Estimates, from a fitted model

For each compound: ML-estimated heat conductivity [W m⁻¹ K⁻¹]; ML-estimated formation enthalpy [eV/at.]
MgSiN1.9P0.1Yb0.02O0.03: 14.1 -1.36
NaLuSeO: 3.09 -2.54
Ba0.58Sr0.42F2: 3.42 -4.20
AlTlO3: 5.9 -2.08
cubic Ag3NbS3.53Se0.47 (P-43m): 0.76 -0.52
NdB3.6Si0.4: 29.0 -0.61
Zn2SiRh4: 24.5 -0.56
ZrSeTe: 3.28 -1.26
Mg2Ge0.85Si0.15: 4.01 -0.34
PbZr0.72Ti0.28O3: 1.31 -2.64
Cu0.68Ag0.3In0.85Al0.15Te2: 1.33 -0.34
Dy2GeS5: 1.53 -1.64
BeSiAs2: 63 -0.29
ZnSnP0.53As1.47: 2.87 -0.26
Rb2Zn3Se4: 1.09 -1.09
KAgS: 1.07 -0.79
TbSe2: 9.8 -1.75
rhombohedral MgAsSe3 (R-3): 2.05 -0.63
MgScIn3Ag2S8: 1.06 -0.98
K3MnBi5: 6.0 -0.37
Cs14Mg3PdCl24: 0.51 -2.10
Y3Cd4S3OF9: 1.48 -2.89
Ti0.77Nd0.23O1.926: 2.05 -3.42
CrGe2: 3.87 -0.04